Estimates from a network trained on simulations for possibly hypothetical materials (not calculations):

Formula  Symmetry  Method  Remark  Predicted offset of the absorption onset above the band gap [eV]
Li2CaF4  I422  ML-r2SCAN+rVV10 shifted to the HSE06 gap  -  0.131
VMgCsBr6  C2  ML-r2SCAN+U+rVV10 shifted to the HSE06 gap  -  0.080
Sn2BF7  Pnma  ML-r2SCAN shifted to the HSE06 gap  -  0.113
BPOS2  P4/nmm  ML-r2SCAN shifted to the HSE06 gap + spin-orbit coupling  -  0.203
W4LuK5O16  I41/a  ML-r2SCAN shifted to the HSE06 gap  -  0.099
Fe3KO8  C2/m  ML-r2SCAN+U shifted to the HSE06 gap  -  0.152
YNdLi6Se3S3  R-3  ML-r2SCAN shifted to the HSE06 gap  4f levels left out  0.508
In3La6Sr12Si3As13  C2221  ML-r2SCAN shifted to the HSE06 gap + spin-orbit coupling  -  0.160
Bi2AsBrO3F2  C2  ML-r2SCAN shifted to the HSE06 gap  -  0.296
K4Ca3F12  C2/m  ML-r2SCAN+U shifted to the HSE06 gap  -  0.042
CuKSiS3  C2/m  ML-r2SCAN+rVV10 shifted to the HSE06 gap  -  0.349
CoIn(AlO3)2  P-1  ML-r2SCAN+U shifted to the HSE06 gap  -  0.092
Cr4TiCoO12  P21212  ML-r2SCAN+U shifted to the HSE06 gap  -  0.085
ordered Cs0.5K1.5CaZnSb2  C2/m  ML-r2SCAN+rVV10 shifted to the HSE06 gap  -  0.269
Sc4Mn13Sb2Si2O28  C2/m  ML-r2SCAN+U shifted to the HSE06 gap  -  0.941
RuSBr  F-43m  ML-r2SCAN shifted to the HSE06 gap  -  0.131
Ag2CaBrCl3  C2/c  ML-r2SCAN shifted to the HSE06 gap  -  0.420
PtCaCsH2  R3m  ML-r2SCAN+rVV10 shifted to the HSE06 gap  -  0.155
Fr2SBr4Cl2  I4/mmm  ML-r2SCAN+rVV10 shifted to the HSE06 gap  -  0.339
TcNa2I6  R-3  ML-r2SCAN+rVV10 shifted to the HSE06 gap  -  0.135
W4Sr11O23  P1  ML-r2SCAN shifted to the HSE06 gap  -  0.194
Zr2SO6  P21212  ML-r2SCAN+rVV10 shifted to the HSE06 gap  -  0.124
FeCuF4  P21/c  ML-r2SCAN+U shifted to the HSE06 gap  -  0.051
H19C23N3O2  Pna21  ML-r2SCAN+rVV10 shifted to the HSE06 gap  -  0.056